These calculated values have been blurred a little, so none is exact

approximate HSE06 gives Nb on Zr's site next to a vacancy of O in monoclinic ZrO2 an energy of the -1/-2 transition above the valence band top of 5.11 eV.
approximate HSE06 predicts that a C_O substitution paired with a H atom at an interstitial site in monoclinic HfO2 (P21/c) (remark: C_O–H_i(+7) may not be converged; C_O–H_i(+5) may not be converged) has an energy of the +7/+5 transition above the valence band top of 0.71 eV.
approximate HSE06 predicts that the Ga_Al-N_O complex in α-Al2O3 has an energy of the +3/+2 transition above the valence band top of 0.67 eV.
approximate HSE predicts that a pair made of a vanadium substitutional on Si and a vacant Si site in 4H-SiC (remark: vanadium_Si–v_Si(0) can rearrange into a lower defect; vanadium_Si–v_Si can rearrange into a lower defect) has a transition level above valence band (0/-1) of 1.28 eV.